Machine-learning estimates, not calculations

## P4/mmm CoPt(001) on top of P63/mmc BaAgSb(10-12)
ML-predicted r2SCAN+rVV10 results
remark: this method failed a lab check: work of separation
work of separation: 2.19 J/m²

## C2/m Nb2Se(001) on top of P63mc CdS(10-10)
ML-predicted r2SCAN+rVV10 results
remark: this method failed a lab check: work of separation
work of separation: 0.94 J/m²

## P-3m1 PtTe2(0001) on Pbam Y4C5(010)
ML-predicted r2SCAN+rVV10 results
work of separation: 1.58 J/m²

## C2/m CuAl(001) on top of Pnma Ni2Si(001)
ML-predicted r2SCAN+rVV10 results
work of separation: 3.29 J/m²

## Pmmn TaNi3(100) on Cmcm NbB(010)
ML-predicted r2SCAN+rVV10 results
work of separation: 4.67 J/m²

## Fm-3m TiC(100) on Fm-3m K2SnCl6(100)
ML-predicted r2SCAN+rVV10 results
remark: this method failed a lab check: work of separation
work of separation: 0.25 J/m²

## P-3m1 Ni2In3(0001) on P-3m1 CaMg2N2(0001)
ML-predicted r2SCAN+rVV10 results
remark: this method failed a lab check: work of separation
work of separation: 1 J/m²

## Pnma IrGe(011) on top of Pnma Ni2Ge(001)
ML-predicted r2SCAN+rVV10 results
work of separation: 3.11 J/m²

## Fd-3m C(111) on top of P-3m1 MgI2(01-11)
ML-predicted r2SCAN+rVV10 results
work of separation: 0.72 J/m²

## I41/amd YSi2(001) on Pm-3m YPt3(110)
ML-predicted r2SCAN+rVV10 results
work of separation: 4.49 J/m²

## F-43m LiZnN(110) on top of P-3m1 Nd2O2Se(0001)
ML-predicted r2SCAN+rVV10 results
work of separation: 1.28 J/m²

## Pt(111) bonded to Ti-terminated Ti3SiC2(0001) (312 MAX structure)
ML-predicted r2SCAN+rVV10 results
remark: this method has passed no lab check, and failed one on pairs that react
work of separation: 6.2 J/m²